Crystal  Space group  System  Method  Formation energy [eV]
TlYSnTe4  I-4  neutral Te vacancy, Te-rich  ML-r2SCAN+rVV10  1.23
Cs<sub>2</sub>Ag<sub>2</sub>HfTe<sub>4</sub>  P4<sub>2</sub>/mcm, tetragonal  neutral Ag vacancy, Ag-rich  ML-r2SCAN+rVV10  1.02
Hg<sub>3</sub>GeTeS<sub>3</sub>  I-4, tetragonal  neutral S vacancy, S-rich  ML-r2SCAN meta-GGA  1.28
CaS  Pnma, orthorhombic  neutral S vacancy, S-rich  ML-r2SCAN+rVV10  5.22
Ba4Sn4Si2Te9  Pbam  neutral Sn vacancy, Sn-rich  ML-r2SCAN+rVV10  0.63
Mo6HfGe  P-4m2  neutral Mo vacancy, Mo-rich  ML-r2SCAN meta-GGA  2.10
Ba<sub>3</sub>Nb<sub>2</sub>O<sub>8</sub>  R-3m, rhombohedral  neutral O vacancy, O-rich  ML-r2SCAN+U  5.88
Zn2FeIr4Ge3  P-4m2  neutral Zn vacancy, Zn-rich  ML-r2SCAN meta-GGA  1.10
Sc3Mn3Al6N2  Fd-3m  neutral N vacancy, N-rich  ML-r2SCAN meta-GGA  3.62
Cr5OP4  Immm  neutral P vacancy, P-rich  ML-r2SCAN meta-GGA  2.08
TlSc<sub>4</sub>Se<sub>3</sub>  P6<sub>3</sub>/mmc, hexagonal  neutral Se vacancy, Se-rich  ML-r2SCAN meta-GGA  4.28
CaZnGe<sub>2</sub>O<sub>6</sub>  C2/c, monoclinic  neutral Ge vacancy, Ge-rich  ML-r2SCAN meta-GGA  8.10
ScZr<sub>2</sub>Si<sub>2</sub>  P4/mbm, tetragonal  neutral Sc vacancy, Sc-rich  ML-r2SCAN meta-GGA  3.11
HgCo<sub>2</sub>Se<sub>3</sub>  Cc, monoclinic  neutral Co vacancy, Co-rich  ML-r2SCAN+rVV10  1.47
ThNiGe  P63/mmc  neutral Ge vacancy, Ge-rich  ML-r2SCAN meta-GGA  3.03
Li<sub>3</sub>NiMnN<sub>3</sub>  R-3, rhombohedral  neutral N vacancy, N-rich  ML-r2SCAN meta-GGA  1.94
CsK<sub>2</sub>CrO<sub>4</sub>  I-42m, tetragonal  neutral O vacancy, O-rich  ML-r2SCAN+U  4.28
ZrNbRu<sub>2</sub>  Fm-3m, cubic  neutral Zr vacancy, Zr-rich  ML-r2SCAN meta-GGA  2.29
HgZnNiF6  P-31c  neutral F vacancy, F-rich  ML-r2SCAN+U  4.01
orthorhombic Sc<sub>2</sub>Mo<sub>3</sub>O<sub>12</sub>  -  neutral O vacancy, O-rich  ML-r2SCAN meta-GGA  5.22
Nd2Cd5Co2S11  P2/m  neutral S vacancy, S-rich  ML-HSE06 hybrid DFT  1.30
Mg3In  I4/mmm  neutral In vacancy, In-rich  ML-r2SCAN meta-GGA  1.26
RhPdPtCu  P4mm, tetragonal  neutral Pd vacancy, Pd-rich  ML-r2SCAN meta-GGA  1.35
Sr<sub>3</sub>Si<sub>3</sub>Sn<sub>2</sub>S<sub>7</sub>O<sub>6</sub>  P-1, triclinic  neutral S vacancy, S-rich  ML-r2SCAN meta-GGA  1.58
Li<sub>2</sub>H<sub>6</sub>Pd<sub>3</sub>Ru<sub>3</sub>RhF<sub>15</sub>  P4<sub>2</sub>/mnm, tetragonal  neutral H vacancy, H-rich  ML-r2SCAN meta-GGA  0.92
KCu<sub>9</sub>Si<sub>4</sub>  I4/mcm, tetragonal  neutral Si vacancy, Si-rich  ML-r2SCAN meta-GGA  1.59
KBC<sub>7</sub>  Pmmm, orthorhombic  neutral B vacancy, B-rich  ML-r2SCAN meta-GGA  4.40
Cu<sub>15</sub>Au<sub>4</sub>Ge  P4/mmm, tetragonal  neutral Cu vacancy, Cu-rich  ML-r2SCAN meta-GGA  0.60
KNi<sub>12</sub>Be<sub>8</sub>CdAs<sub>4</sub>  Pmmm, orthorhombic  neutral K vacancy, K-rich  ML-r2SCAN+rVV10  0.84
InMo3Se3  P63/m  neutral In vacancy, In-rich  ML-r2SCAN+rVV10  0.05
Ca<sub>3</sub>MgRu<sub>2</sub>O<sub>9</sub>  P6<sub>3</sub>/mmc, hexagonal  neutral Ru vacancy, Ru-rich  ML-r2SCAN+U  7.98
Sr<sub>3</sub>Pd<sub>6</sub>Ga<sub>2</sub>  Im-3m, cubic  neutral Pd vacancy, Pd-rich  ML-r2SCAN meta-GGA  1.55